Sc₂SO₄ (space group C2/c, no. 15) by ML-r2SCAN+rVV10 (remark: without LO-TO splitting) -> highest-frequency Γ mode without LO–TO splitting 846 cm⁻¹
HgMg(NH₂)F₃ (001) surface (space group P2₁, no. 4) by ML-r2SCAN meta-GGA -> ionization energy 6.58 eV